Estimates, from a fitted model

compound | ML-estimated band-gap energy [electron volts]
TaTi0.99V0.01AlO6 is 3.48
HgH8C12N4Cl2 is 2.59
TiSe0.75S0.25O is 0.58
CuGa0.54Cr0.46O2 (copper gallium chromium oxide) is 2.93
Ba2LaInS5 (barium lanthanum indium sulfide) is 3.00
B0.95Ge0.05 is 1.89
Sr2Nb3AgO10 (strontium niobium silver oxide) (No. 123) is 3.13
InAs0.99N0.01 is 0.34
Sm4Hf(SeS)4 is 1.18
Ga6Fe7Cd2O20 (gallium iron cadmium oxide) is 2.17
Zn0.02Ba1.98TeF2 is 3.34
CsNdSnHgSe5 is 1.89
PrBr2.43Cl0.57 is 4.91
K-Bi compound KBi is 0.20
PFeSe is 0.29
Eu2CoGe2Se6O is 1.74
Bi0.21Sb1.79Se2.73S0.27 (No. 62) is 1.08
RhNi4SbO8 (Cmmm) is 2.24
KCa4P3 (potassium calcium phosphide) is 1.66
CsAg2PS4 is 3.04
Cd0.97Cu0.03Cl2 is 5.09
M-fergusonite ErNbO4 is 4.92
Cu2Mn0.9Ba0.1SnS4 is 1.58
Ba3.6Ca0.4Ti3O10 (barium calcium titanium oxide) is 3.40
Cu(V3S4)2 is 0.41
KPSn is 1.06
KRb(PS4)2 is 2.95
Zr0.8Hf0.2Se2 is 1.00
Zn0.2Be0.8Co2O4 (zinc beryllium cobalt oxide) is 2.16
Cd0.8Zn0.2I2 (cadmium zinc iodide) is 3.42
Mg0.08Zn0.92Ga2O4 (magnesium zinc gallium oxide) (No. 91) is 4.53
Sr2NbBiO6 (strontium niobium bismuth oxide) is 2.88